ML-DFT-r2SCAN predicts that B1 H1 K1 O9 P2 Sc1 (space group P-1, triclinic) has an electron effective mass m* of 22.6 m₀.
ML-r²SCAN+U+rVV10 gives F2 H20 Mn1 O18 Si16 (space group P-1, triclinic) an electron effective mass m* of 4.5 m₀.
ML-r²SCAN+rVV10 gives NiMn2O8 (space group P-3) an electron effective mass m* of 3.5 m₀.
ML-DFT-r2SCAN predicts that ordered Al1.5Ga0.5WO6 (space group P1, triclinic) has an electron effective mass m* of 2.52 m₀.
ML-DFT-r2SCAN predicts that K2Na2CeO4 (space group C2/m) has an electron effective mass m* of 30 m₀.
ML-r²SCAN+rVV10 predicts that C10H18As4O2 (space group P31m, trigonal) has an electron effective mass m* of 1.58 m₀.
ML-DFT-r2SCAN gives KCs2Ag3P2 (space group R-3m) an electron effective mass m* of 0.35 m₀.
ML-HSE06 with spin-orbit coupling where it matters, over all directions gives I1 Se1 Y1 (space group Pmmn, orthorhombic) an electron effective mass m* of 0.85 m₀.
ML-r²SCAN+rVV10 predicts that Ca1 Cl6 Ir1 Rb1 (space group P312, trigonal) has an electron effective mass m* of 7.9 m₀.
ML-r²SCAN+rVV10 predicts that Sb4 Se7 Zn1 (space group P-3m1, trigonal) has an electron effective mass m* of 0.213 m₀.
ML-DFT-r2SCAN predicts that Al1 Cs3 Te3 (space group P21/c, monoclinic) has an electron effective mass m* of 1.21 m₀.
ML-DFT-r2SCAN predicts that Ba2MgP2 (space group Ibam) has an electron effective mass m* of 0.46 m₀.